Estimates for ideal, clean interfaces

* Al3Sc(111) on CeO2(111) (fluorite structure): ML-r2SCAN+rVV10 (remark: this method failed a lab check: a work of adhesion's change between two substrates) W_sep 1.9 J m-2
* P63mc ZnO(10-10) on P63/mmc InGaO3(10-12): ML-r2SCAN+rVV10 W_sep 1.2 J m-2
* Hf (10-11)/BiCuS₂ (001) junction: ML-r2SCAN+rVV10 (remark: this method failed a lab check: work of separation) W_sep 3.3 J m-2
* RbHoO₂ (0001)/MgAl₂Se₄ (0001) junction: ML-r2SCAN+rVV10 W_sep 0.2 J m-2
* GaP (100)/AgLaOS (102) junction: ML-r2SCAN+rVV10 W_sep 1.1 J m-2
* P3121 IrGe4(10-11) on Cc Cu2GeS3(010): ML-r2SCAN+rVV10 (remark: this method failed a lab check: work of separation) W_sep 1 J m-2
* hexagonal La (0001)/Zr₂InN (10-10) junction: ML-r2SCAN+rVV10 W_sep 1.7 J m-2
* Ni₂Si (101)/Cu (111) junction: ML-r2SCAN+rVV10 W_sep 3.5 J m-2
* V (110)/AgScSe₂ (10-12) junction: ML-r2SCAN+rVV10 (remark: this method failed a lab check: work of separation) W_sep 2.5 J m-2
* Fd-3m LaNi2(111) on R-3m Sb(0001): ML-r2SCAN+rVV10 W_sep 1.6 J m-2
* RuO₂ (110)/PtSn₂ (110) junction: ML-r2SCAN+rVV10 W_sep 1.6 J m-2
* ZrSi (111)/Ta₃AlC₂ (0001) junction: ML-r2SCAN+rVV10 W_sep 4.2 J m-2